Estimates, from a fitted model

Columns: ML-estimated thermal conductivity [W/(cm K)]; ML-estimated highest zone-centre phonon frequency [cm^-1]; ML-estimated Debye θ [K]
SmPAu is 0.0205 262 260
AuNi4Hf is 0.229 329 350
Er2Lu2Yb2Ge6O21 is 0.0358 910 420
Cs4PtCl6 [R-3c] is 0.00460 276 130
Ba0.6Cd0.4F2 is 0.0185 418 280
Na2Si2Se5 is 0.0110 511 180
CuRb2Cl2N2 is 0.0103 1222 180
Na3TaSe4 is 0.0081 285 160
W2CeRbO8 is 0.0211 935 300
SrHOF is 0.0349 2830 330
Sn3Rh is 0.110 209 260
Zn0.95Cd0.05Te is 0.064 188 220
Sn4Cu4Y3 is 0.231 212 310
BiYSe2O is 0.0150 433 210
VGeTe3 is 0.0147 327 190
H2C3SN3I3 is 0.0194 3454 150
TbTlS2 is 0.0130 253 210
Ce0.3La0.7O1.85 is 0.0397 597 400
Er4Si3S12 is 0.0163 566 290
Eu6Ho4Sn3S18 is 0.0109 332 260
ZnMg2Li2SiGe is 0.0255 381 460
SnCrRb2O5 is 0.0232 831 310
Gd3Sc2Ga3Te12 is 0.0077 236 190
Nd2Ge2S7 is 0.0108 432 270